Learned estimates of DFT results for known or invented materials (not first-principles results)

orthorhombic GeNa2OsScTe (Pca2_1, No. 29), neutral Va_Te center
functional: ML-r2SCAN+rVV10
vacancy-induced Δμ_tot: 0.001 Bohr magnetons